These calculated values have been blurred a little, so none is exact.

Approximate HSE06 binding energy (positive if they attract) (between neutral defects) for F on O's site next to a vacancy of Hf in HfO2 (Pca21) (remark: the host may rearrange around F_O–v_Hf(0); F_O–v_Hf can rearrange into a lower defect; v_Hf(0) can rearrange into a lower defect; the host may rearrange around v_Hf(0); v_Hf can rearrange into a lower defect): about 5.07 eV.
For the lowest energy found relative to the nearest pair (charge 0, 3.81 Å apart) of F on O's site next to N on O's site in α-SnO (P4/nmm), approximate r²SCAN yields about 0.07 eV.
Approximate PBE0 puts the transition level above valence band (+2/+1) for N on B's site next to a vacancy of B in h-BN (P63/mmc) (remark: N_B–v_B(+2) may not be converged) at 1.51 eV.
For the binding energy (positive if they attract) (between neutral defects) for Sn on In's site next to a vacancy of P in zinc-blende InP (F-43m), the approximate HSE06 value is about 1.3 eV.
The approximate HSE06 result for the partition energy (inside Si0.5Ge0.5 less inside Si) of O_i at the Si0.5Ge0.5/Si(110) heterointerface (areal density 1.19 × 10¹⁴ cm⁻²) (remark: the alloy is an ordered stand-in) is about -0.18 eV.
The activation energy of diffusion obtained with approximate r²SCAN for diffusion of tungsten-site tantalum via tungsten vacancies in bcc W is about 5.68 eV.
According to approximate r²SCAN, the binding energy (positive if they attract) (F_O(+1) + v_La(-3) → F_O–v_La(-2)) for the F_O-Vac_La associate in rhombohedral perovskite AlLaO3 equals about 0.88 eV.
For cubic Ti3AlC(100) on a cubic boron phosphide (110) substrate (remark: this method failed a lab check: a barrier's change between two metals on one substrate), approximate r2SCAN+rVV10 with HSE06 band edges gives the hole barrier as about 0.36 eV.
For a system consisting of SnSe2 on antimonene (remark: unreliable, as it has next to no gap), the approximate r2SCAN+rVV10 with HSE06 band edges electron barrier from the lower sheet into the upper is -1.50 eV.
